Rough figures, taken from calculations and perturbed at random.

The table lists the approximate r2SCAN+rVV10 with HSE06 band edges electron barrier from SiH into LaOBr for LaOBr on SiH as about 0.2 eV.
Estimated impurity energy at the interface relative to the Si interior for the Br interstitial at the interface between the Si layer and the underlying Si0.75Ge0.25(001) (1.66×10¹⁴ per cm²) (remark: the alloy is an ordered stand-in) (approximate DFT (r2SCAN)): about 0.00 eV.
Note that the approximate hybrid DFT (HSE06) highest saddle-point energy for solute jumps for Cl migration by the vacancy mechanism in GeO2 (P42/mnm, rutile, on O's site, paired with a vacancy of O, charge +3) (remark: The guest and the vacancy have formal charges of one sign, so they may repel, and be kept together only by the definition) is 0.65 eV.
Applied to the Si-on-Si0.75Ge0.25(001) heterojunction with Ga incorporated on an interfacial Ge or Si lattice site (1.66×10¹⁴ per cm²) (remark: the alloy is an ordered stand-in), approximate DFT (r2SCAN) gives the ΔE_seg (Si0.75Ge0.25 bulk → interface) as about 0.03 eV.
Question: For In0.5Al0.3125Ga0.1875P/AlAs0.8125P0.1875 on GaAs(001), what is the hole barrier from In0.5Al0.3125Ga0.1875P into AlAs0.8125P0.1875 in approximate HSE06 + SOC? Answer: -0.03 eV.
At the approximate dielectric-dependent hybrid + SOC level, the hole barrier from CaSnO3 into La0.5Y0.5ScO3 for CaSnO3/La0.5Y0.5ScO3 on CaSnO3(001) is -0.7 eV.
The approximate hybrid DFT (HSE06) ε(-2/-1) − Ev for the Si-vacancy pair (Si_Ga–V_Ga) in cubic GaP (remark: Si_Ga–v_Ga can rearrange into a lower defect) is 0.3 eV.
The short answer is that the approximate DFT (r2SCAN) migration energy (Em) parallel to [1 0 0] for migration of the Ta_Ti–V_Ti pair in TiO2 (I41/amd, anatase, charge state -3) (remark: The r2SCAN search in 96 sites also met a path whose top is at only about 2.3 eV) is about 2.70 eV.
Approximate DFT (r2SCAN) puts the migration energy (Em) for three-dimensional transport for Ga migration by the vacancy mechanism in SiC (F-43m, 3C, on Si's site, paired with a vacancy of Si, charge -2, unpaired electrons: 3) (remark: The lowest form has the vacancy as far from the guest as the definition allows, so they may repel, and be kept together only by the definition; If the spin changes on the way, to 1 unpaired electrons, the barrier in r2SCAN could be as low as 3.69 eV; If the spin changes on the way, to 1 unpaired electrons, the barrier in HSE06 could be as low as 3.60 eV) at 3.73 eV.
This section concerns the As-vacancy pair (As_Si–V_Ge) in zinc-blende SiGe (an ordered alloy) (remark: As_Si–v_Ge(-1) can rearrange into a lower defect; v_Ge(-2) can rearrange into a lower defect), whose Eb for (As_Si–V_Ge)′ formed from As_Si^{•} + V_Ge′′ (positive if bound) in approximate hybrid DFT (HSE06) is 1.16 eV.
Here the Ec − ε(0/+1) for the B-H pair (B_Si–H_i) in alpha-quartz SiO2 (P3221) is given by approximate hybrid DFT (HSE06) as about 7.64 eV.
The shift of the VBO and CBO (In0.5Ga0.5P − GaAs) for N in place of As or P at the interface of In0.5Ga0.5P on GaAs(001) (1.56×10¹⁴ per cm²), according to approximate hybrid DFT (HSE06), is 0.0 eV.
Our approximate hybrid DFT (HSE06) estimate of the Eb for neutral defects (positive if bound) for the Ca-S pair (Ca_Hf–S_O) in baddeleyite-type HfO2 (remark: the host may rearrange around Ca_Hf(0)) is 3.12 eV.
For F on O's site next to N on O's site in alpha-quartz SiO2 (P3221) (remark: F_O–N_O(0) has rearranged away from the named sites; the host may rearrange around F_O(0)), the Eb for neutral defects (positive if bound) at the approximate hybrid DFT (HSE06) level of theory is 5.00 eV.
Approximate DFT (r2SCAN) ΔE_seg (In0.5Al0.5As bulk → interface) for the Si-on-Al or Si-on-In substitutional defect at the interface of In0.5Al0.5As on (001) InP (0.72×10¹⁴ per cm²): -0.31 eV.
Result for AlP1−xSbx (x = 0.25)/InxGa1−xP (x = 0.5625), pseudomorphic on GaAs(001), approximate HSE06 + SOC level, hole barrier from AlP0.75Sb0.25 into In0.5625Ga0.4375P: 0.06 eV.
